Output of a DFT surrogate

We ran ML-DFT-r2SCAN on Bi12AgNa3P8O40 in #1 and found that its electron polaron stabilization energy is 241 meV.
We ran ML-GW (G₀W₀@r2SCAN) on NdAs3O9 in #20 (remark: 4f levels left out) and found that its predicted minimum vertical gap between the valence and conduction bands is 6.57 eV.
When BiSmS3 in #11 is calculated with ML-r2SCAN and r2SCAN+rVV10, the birefringence Δn is 0.256.
When K2UI5 in Pnma is calculated with ML-r2SCAN+U shifted to the HSE06 gap, the η_max of an ideal 0.5 μm thick solar cell (direct transitions only) is 4.1 %.
We ran ML-r2SCAN+rVV10 with HSE06 band edges on an orthorhombic ZnSb (001)/cubic ZnTe (110) junction and found that its conduction band lineup (ZnSb measured from ZnTe) is -0.75 eV.
When PdZn2Cr3 in #65 is calculated with ML-DFT-r2SCAN, the D(E_F) is 0.355 per eV per atom.
We ran ML-DFT-r2SCAN on In3NS3 in Cm and found that its energy of cohesion is 3.48 eV atom⁻¹.
We ran ML-DFT-r2SCAN on Cd8Ti3ZrMg4S20 in #36 and found that its universal anisotropy is 0.44.
When GeTiBi4 in #97 is calculated with ML-r2SCAN+rVV10, the reflectivity at the dip wavelength is 61.9 %.
We ran ML-r2SCAN+U shifted to the HSE06 gap on Ti5O2F8 in #4 and found that its index of refraction n for 589 nm light is 2.47.
When Sb2Te3 in Pnma is calculated with ML-HSE06+D3, the cell volume per atom is 31.8 Å³/atom.
We ran ML-DFT-r2SCAN on MgCrNbTe4 in Cm and found that its C12 is 31 GPa.